Output of a DFT surrogate for possibly hypothetical materials (not calculations).

When ScHfYS5 (R-3m, rhombohedral) is calculated with ML-r2SCAN, the bulk modulus is 33.7 GPa.

We ran ML-r2SCAN with hybrid band edges on the interface between a-TaO1.82As0.45 and 4H-SiC (remark: a learned potential made the glass; this method failed a lab check) and found that its electron barrier is 0.10 eV.

When Vac_Ti in Ti2HfN4 (C2/c, monoclinic) (under the most favorable growth conditions for the defect) is calculated with ML-r2SCAN with HSE06 band edges (remark: further charges may be stable), the formation energy with Fermi level in mid gap is 5.40 eV.

When the junction between In0.125Ga0.875As0.5Sb0.5 and Al0.4375Ga0.5625As0.125Sb0.875 on a (001) InAs substrate is calculated with ML-HSE06+SOC (remark: this method failed a lab check), the electron barrier from the first layer into the second is 0.76 eV.

We ran ML-r2SCAN+U on AlCrO4·2H2O (P21/c) (remark: without LO-TO splitting) and found that its highest zone-center phonon frequency is 3666 cm⁻¹.

When the junction between β-(Al0.25Ga0.75)2O3 and β-(Al0.625Ga0.375)2O3 on a (001) β-AlGaO3 substrate is calculated with an ML model of a dielectric-dependent hybrid+SOC (remark: this method failed a lab check), the electron barrier from the first layer into the second is 0.79 eV.

We ran ML-r2SCAN on MgZnGeO4 (P4122) and found that its shear modulus is 88 GPa.

We ran ML-r2SCAN on Vac_Se^{×} in K2Se2O7 (P-1, triclinic) (selenium-rich environment) and found that its formation energy is 4.62 eV.

When Al2Sr2GeO7 (P2_1, monoclinic) is calculated with ML-r2SCAN, the bulk modulus is 99 GPa.

When Cs2GaAlTe4 (C2/c) is calculated with ML-r2SCAN+rVV10, the bulk modulus is 18.4 GPa.

We ran ML-HSE06 on a learned potential's paths on diffusion of interstitial S in LaBiS3 (R3c, rhombohedral) (path: the easiest) and found that its migration barrier is 0.53 eV.

We ran ML-r2SCAN on PtGe on top of GaSb(110) and found that its interface energy is 0.41 J/m².

We ran ML-r2SCAN+rVV10 on MgGeO3(110) on a GeF2(100) substrate (remark: this method failed a lab check) and found that its work of separation is 0.70 J/m².

When BiSn4PTe4 (I4/m) is calculated with ML-r2SCAN, the bulk modulus is 41.7 GPa.

We ran ML-r2SCAN on Vac_O^{×} in ZnAg2SiO4 (I-4, tetragonal) (oxygen-rich environment) and found that its formation energy is 3.77 eV.

We ran ML-r2SCAN on SrLu4TiTeO10 (C2) and found that its static dielectric constant is 18.7.

We ran ML-r2SCAN on Sn2Ru2La (I4/mmm, tetragonal) and found that its predicted band gap is 0.00 eV.

We ran ML-HSE06 on the Ba2GeTe2S2 (010) surface (P2_1/m, monoclinic) (from the bulk band edges) and found that its ionization potential is 5.38 eV.

When the VNa3OSe3 (010) surface (Cmc2_1, orthorhombic) (from the bulk band edges) is calculated with ML-r2SCAN, the ionization potential is 5.26 eV.

When Ta2O5-HfO2-Nb2O5 glass (38.9 mol% Ta2O5 and 19.8 mol% Nb2O5, balance HfO2) is calculated with ML-r2SCAN+rVV10 (remark: a learned potential made the glass), the Young's modulus is 93 GPa.

When a BaMg2P2(10-11)/Cu3NbS4(110) stack is calculated with ML-r2SCAN+rVV10 with HSE06 band edges, the valence offset (film less substrate) is 0.97 eV.

We ran ML-r2SCAN+rVV10 on the NiSi2(110)/monolayer WSi2N4 contact and found that its unrelaxed work of separation is 0.34 J/m².

When HPOF2 (Pbca, orthorhombic) is calculated with ML-r2SCAN+rVV10, the mean electron effective mass is 1.39 electron masses.

When Ti with Hf in solid solution (800 K) is calculated with ML-r2SCAN, the free energy of segregation to grain boundaries is -0.14 eV.